Surrogate-model predictions (not first-principles results)

Task: estimate the ML-r2SCAN+U result for RbFePO4 [P2_1/c, monoclinic].
Answer: effective mass of electrons 13.4 m_e